Source of all values: a machine-learned model estimating the named method's output, not calculations or measurements. Some random noise has been added.

Estimated HSE06 puts the binding energy of the added interstitial for an extra Na atom between lattice sites attached to a single Se3V defect in Si (Fd-3m) (remark: all defects neutral) at about 1.93 eV.
With the estimated HSE06 functional, the complex binding energy (sum of the two neutral formation energies minus that of the neutral pair) for a pair of adjacent defects in silicon comprising the W_i defect and a single Sc interstitial works out to 1.06 eV.
In the estimated HSE06 description of Ni at an interstitial site held at a monovacancy with one As substituted in its first shell in Si (Fd-3m), the interstitial detachment energy (cost of moving the added interstitial far from the cluster, all species neutral) is 3.71 eV.
Applied to the O_i defect attached to the SV complex in Ge (Fd-3m), estimated HSE06 gives the incremental binding energy (separate cluster and interstitial minus the combined complex, all neutral) as about 1.73 eV.
Within estimated HSE06, the pair binding energy for Ge containing one Ni atom in an interstitial position and vanadium on the Ge sublattice as nearest neighbours (remark: all defects neutral) comes to 1.2 eV.
With exchange and correlation described by estimated HSE06, the complex binding energy (sum of the two neutral formation energies minus that of the neutral pair) for Si (Fd-3m) containing an interstitial vanadium atom and Br occupying one Si site as nearest neighbours is about 1.67 eV.
If estimated HSE06 is used for Ge containing interstitial Pt attached to a dopant-vacancy complex of composition Si4V (remark: all defects neutral), the resulting incremental interstitial binding energy is about 5.1 eV.
If you need the defect-pair binding energy for substitutional Zn on the Ge site immediately neighbouring the Al interstitial in SiGe (F-43m) (remark: all defects neutral), estimated HSE06 gives about 2.4 eV.
Within estimated HSE06, the binding energy (drop in energy from two distant neutral defects to one neutral pair) for one Co atom in an interstitial position in the first coordination shell of the Fe_Si substitutional defect in SiGe, ordered as zinc blende (the real alloy is random) comes to about 1.60 eV.
With exchange and correlation described by estimated HSE06, the interstitial detachment energy (cost of moving the added interstitial far from the cluster, all species neutral) for the Hf interstitial bound to the AsV cluster in Si (Fd-3m) is about 3.63 eV.
Note that the estimated HSE06 binding energy (energy released when two neutral defects form a neutral pair) for the Hf_Ge substitutional defect and a single In atom replacing Si in adjacent positions in the SiGe (F-43m) lattice is -0.2 eV.
Going by estimated HSE06, the pairwise binding energy for the nearest-neighbour pair of the N_i defect and substitutional O on the Ge site in SiGe, ordered as zinc blende (the real alloy is random) (remark: all defects neutral) should be 2.54 eV.
Checked the estimated HSE06 binding energy (energy released when two neutral defects form a neutral pair) for an extra Pd atom between lattice sites in the first coordination shell of substitutional Ti on the Si site in Si and got 2.44 eV.
The value we adopt for the estimated HSE06 binding energy (drop in energy from two distant neutral defects to one neutral pair) of the 1NN complex of interstitial Ag with a single vanadium interstitial in SiGe, ordered as zinc blende (the real alloy is random) is 0.49 eV.
For substitutional In on the Ge site as a nearest neighbour of H substituting for Si in SiGe, ordered as zinc blende (the real alloy is random), we find the estimated HSE06 binding energy (energy released when two neutral defects form a neutral pair) to be about 1.2 eV.
Based on estimated HSE06, the complex binding energy (sum of the two neutral formation energies minus that of the neutral pair) for an interstitial Pt atom in the first coordination shell of substitutional Na in silicon is estimated at 2.74 eV.
